Surrogate-model predictions

Compound, Theory, Remark, Work of separation [J/m²]
hexagonal scandium diboride (11-20) on tetragonal dicobalt boride (211), surrogate r2SCAN+rVV10, -, 4.16
CoAl(110) on TiB(101) (FeB structure), surrogate r2SCAN+rVV10, "this method has passed no lab check, and failed one on pairs that react", 3.44
orthorhombic ruthenium diantimonide (010) on rhombohedral thallium antimony telluride (01-12), surrogate r2SCAN+rVV10, -, 0.74
tetragonal dititanium nitride (110) on cubic HfRu(100), surrogate r2SCAN+rVV10, -, 4.81